Machine-learning estimates, not calculations

Within estimated r2SCAN+rVV10, NbIr(100) (P4/mmm) on top of ThIr$_5$(11$\bar{2}$1) (P6/mmm) is found to have a work of separation per unit area of 5.07 J/m^2.
CoAl(100) (Pm$\bar{3}$m) on top of ZnSe$_2$(100) (Pa$\bar{3}$) was studied in estimated r2SCAN+rVV10 (remark: this method failed a lab check: work of separation), where its work of separation per unit area equals 3.4 J/m^2.
Within estimated r2SCAN+rVV10, TiGe$_2$(010) (Fddd) on top of Sb$_2$Te$_3$(0001) (R$\bar{3}$m) (remark: this method failed a lab check: work of separation) is found to have a work of separation per unit area of 0.59 J/m^2.
Within estimated r2SCAN+rVV10, P6/mmm YCu5(11-21) on C2/m Sc2Si2O7(110) (remark: this method failed a lab check: work of separation) is found to have a work of separation per unit area of 1.08 J/m^2.
CuPd(110) on HfN(001) (rock salt structure) was studied in estimated r2SCAN+rVV10 (remark: this method has passed no lab check, and failed one on pairs that react), where its interface separation energy equals 3.38 J/m^2.
V$_3$S(110) (I$\bar{4}$2m) on top of Ra(110) (Im$\bar{3}$m) was studied in estimated r2SCAN+rVV10, where its work of separation per unit area equals 1.4 J/m^2.
Within estimated r2SCAN+rVV10, VN(100) (Fm$\bar{3}$m) on top of PdP$_2$O$_6$(010) (Pmna) (remark: this method failed a lab check: work of separation) is found to have a work of separation per unit area of 1.34 J/m^2.
Within estimated r2SCAN+rVV10, Ag(110) (Fm$\bar{3}$m) on top of NbAs$_2$(20$\bar{1}$) (C2/m) is found to have a work of separation per unit area of 1.82 J/m^2.